{"compound": "NiAl(110) [Pm3̄m] deposited on Au(111) [Fm3̄m]", "method": "ML-r2SCAN+rVV10", "remark": "this method failed a lab check", "work of separation W_sep [J/m²]": 2.72}
{"compound": "CrB(010) [Cmcm] deposited on NaH(100) [Fm3̄m]", "method": "ML-r2SCAN+rVV10", "remark": "this method failed a lab check", "work of separation W_sep [J/m²]": 1.24}
{"compound": "Cmcm ScGe(010) on P4/mbm Hf3Si2(100)", "method": "ML-r2SCAN+rVV10", "remark": "this method failed a lab check", "work of separation W_sep [J/m²]": 2.67}
{"compound": "ScPd₃(100) [Pm3̄m] deposited on HfZrO₄(001) [P1̄] [baddeleyite (001)]", "method": "ML-r2SCAN+rVV10", "remark": "this method failed a lab check", "work of separation W_sep [J/m²]": 2.15}
{"compound": "TaN(101̄0) [P6̄m2] deposited on TaN(101̄1) [P6̄m2], coincidence cell 4", "method": "ML-r2SCAN+rVV10", "remark": "this method failed a lab check", "work of separation W_sep [J/m²]": 4.35}
{"compound": "Fm-3m Al(111) on I4/mmm Ca4Sb2O(001)", "method": "ML-r2SCAN+rVV10", "remark": "this method failed a lab check", "work of separation W_sep [J/m²]": 0.77}
{"compound": "MgF₂(100) [P4₂/mnm] deposited on KMgF₃(110) [Pm3̄m], coincidence cell 3", "method": "ML-r2SCAN+rVV10", "remark": "this method failed a lab check", "work of separation W_sep [J/m²]": 1.49}
{"compound": "NiAs(101̄0) [P6₃/mmc] deposited on InGaO₃(101̄0) [P6₃/mmc], coincidence cell 3", "method": "ML-r2SCAN+rVV10", "remark": "this method failed a lab check", "work of separation W_sep [J/m²]": 0.84}
{"compound": "NiAl(110) [Pm3̄m] deposited on HfS₃(001) [P2₁/m]", "method": "ML-r2SCAN+rVV10", "remark": "this method failed a lab check", "work of separation W_sep [J/m²]": 0.92}
{"compound": "Mo₂N(100) [I4₁/amd] deposited on AlInAs₂(100) [P4̄m2] [zincblende (110)]", "method": "ML-r2SCAN+rVV10", "remark": "this method failed a lab check", "work of separation W_sep [J/m²]": 1.88}
{"compound": "Cmcm ZrGe2(010) on Pnma LaLuO3(001)", "method": "ML-r2SCAN+rVV10", "remark": "this method failed a lab check", "work of separation W_sep [J/m²]": 1.87}
{"compound": "Pt(111) [Fm3̄m] deposited on BaS(100) [Fm3̄m]", "method": "ML-r2SCAN+rVV10", "remark": "this method failed a lab check", "work of separation W_sep [J/m²]": 1.39}